| Formula | Symmetry | System | Functional | Result |
|---|---|---|---|---|
| (11-2)-oriented Pt7Rh3 surface | C2/m | - | an ML model of the study of adsorption in HSE06 (starting from r2SCAN+rVV10's structures) | ΔE_H* (HSE06) -0.67 eV |
| YPt2 | Pnma | (013) surface | an ML model of the study of adsorption in HSE06 (starting from r2SCAN's structures) | energy of adsorption of HCOO from the Heyd–Scuseria–Ernzerhof (HSE06) functional -2.82 eV |
| (001)-oriented RhAgSe2 surface | C2/m | - | ML-r2SCAN meta-GGA | S adsorption energy (r2SCAN) 0.11 eV |
| (11-20)-oriented AlNi3Sb surface | P-6m2 | - | an ML model of the study of adsorption in HSE06+D4 (starting from r2SCAN's structures) | energy of adsorption of hydrogen from D4-corrected HSE06 -0.82 eV |
| NaAgRh5CuAu4In20 | Cm | (100) surface | ML-RPBE | ΔE_H (RPBE) -0.09 eV |
| (102)-oriented Au4CuTa surface | P4/mmm | - | ML-r2SCAN meta-GGA | H adsorption energy (r2SCAN) -0.45 eV |
| Ba2Ni2Sb2N | C2/m | (20-1) surface | an ML model of the study of adsorption in HSE06+D4 (starting from r2SCAN's structures) | energy of adsorption of hydrogen from D4-corrected HSE06 -0.26 eV |
| (100)-oriented Co2GeTe5 surface | P2/m | - | an ML model of the study of adsorption in HSE06 (starting from r2SCAN+rVV10's structures) | energy of adsorption of CO from the Heyd–Scuseria–Ernzerhof (HSE06) functional -0.53 eV |